Neural-network predictions for known or invented materials (not simulated directly):

ML-r2SCAN with HSE06 band edges run on Er5Ga3/AlGaN2 (000-1) stack (remark: this method failed a lab check; 4f levels left out) finished: n-type Schottky barrier = 1.54 eV
ML-HSE06 run on SrCa2Ga6O12 (space group P-6) finished: estimated energy gap = 4.69 eV
ML-HSE06 run on SnCuAgAs3 (space group P2_1/m) finished: estimated energy gap = 0.00 eV
ML-r2SCAN+rVV10 run on Ge (germanium) (space group P6_3/mmc), dilute limit of W doping finished: E_sol relative to the pure solute element = 2.65 eV
ML-HSE06 run on CrMnPS4 (space group Cm) finished: estimated energy gap = 0.41 eV
ML-r2SCAN run on a-SiMgScON (23.1 at.% Si, 12.4 at.% Mg, 4.4 at.% Sc, 49.9 at.% O and 10.2 at.% N) (remark: a learned potential made the glass) finished: formation energy = -2.66 eV/atom
ML-r2SCAN run on K3Rh2O4 (space group Cmcm) finished: mh* = 5.1 m_e
ML-r2SCAN run on amorphous Hf75Si25 oxynitride with 43% N (remark: a learned potential made the glass) finished: static relative permittivity = 18.9